Rough figures, taken from calculations and perturbed at random

{"formula": "wurtzite GaN", "sg": "P63mc", "case": "complex of Be on the Ga site and a Sc atom occupying a Ga site", "xc": "approximate HSE06", "binding energy associated with Be_Ga(-1) + Sc_Ga(0) → Be_Ga–Sc_Ga(-1) [eV]": -0.1}
{"formula": "baddeleyite-type HfO2", "case": "nearest-neighbor pair of an Y atom occupying a Hf site and substitutional Ba on the Hf sublattice", "xc": "approximate HSE06", "binding energy for Ba_Hf(-2) + Y_Hf(-1) → Ba_Hf–Y_Hf(-3) [eV]": 0.03}
{"formula": "4H-SiC", "case": "carbon in place of one silicon atom paired with substitutional magnesium on the silicon sublattice", "xc": "approximate HSE06", "pair binding energy for a Fermi level at the conduction band's bottom [eV]": 0.19}